# A fitted model's guesses for materials that may not exist (not simulated directly)

compound & space group & functional & bulk modulus [GPa] \\
\hline
Ca8Sb5Te & I-4 & ML-r2SCAN+rVV10 & 41.4 \\